Machine-learning estimates, not calculations

hexagonal Pt2Si3 (0001) covered by WC-type ZrTe (10-11) by estimated r²SCAN+rVV10 => work of interfacial separation 2.6 J/m2
hexagonal VB2 (10-11) covered by hexagonal Mn5Ge3 (10-10) by estimated r²SCAN+rVV10 => work of interfacial separation 2.73 J/m2
Fm-3m Ni(111) on P63/mmc C(0001) by estimated r²SCAN+rVV10 => work of interfacial separation 0.63 J/m2
trigonal Ni2In3 (10-10) covered by δ-NbN (100) by estimated r²SCAN+rVV10 => work of interfacial separation 1.73 J/m2